Estimates, from a fitted model

ML-estimated band gap [eV]
Zr1.7484Ge0.1116CuS4 1.2
Ca3Ga2O18Si6 6.9
InS4Ta 1.5
LiAlZnO3 5.3
CsSb3S0.4Te1.6O12 3.7
AgNbO7S2 3.0
Ag3Al5Ga2Ge3S18 3.0
Rb3As0.64Sb0.36S4 2.8
NaYb2.37Ga0.63P2S10 2.2
Al2SbAs0.5P0.5 1.7
K2MgBr4 6.1
GeBi2Mo3O11 1.7
Co1.33TeMn1.67O6 2.3
Cu1.2Li0.6S 1.7
Ti2As1.8P0.2O7 2.9
AgRh1.5Pt0.5Se4 (Fd-3m) 0.41
GdScSe3 1.2
AuS 1.1
MoO10P2Zn2 3.6
Ga0.43Sb1.57Se0.03 0.50
CaGeCdSe4 2.3
Ca3Hf0.1Ge0.9O (Imma) 0.8
Hg6.375Sn1.125As4Cl6 1.8
Sr0.24Ba1.76ZnSe3 2.6
Zn1.96Co0.04SeO3F2 4.6
Br2CGa2 2.6
F7LaMg2Pd 3.8
O12P5Y3 5.0
SnAs0.2P1.8S6 2.2
Si0.98Au0.02 1.0
GaAs0.53P0.47 2.0
Ho0.2Gd1.8O3 5.5